Estimated by a model fitted to DFT

{"compound": "film of fcc Au (111) on orthorhombic Ag2SO4 (001)", "method": "estimated r2SCAN+rVV10", "remark": "this method failed a lab check: work of separation", "interfacial work of separation [J/m^2]": 1}
{"compound": "film of orthorhombic AgCuS (001) on trigonal MgBr2 (0001)", "method": "estimated r2SCAN+rVV10", "interfacial work of separation [J/m^2]": 0.2}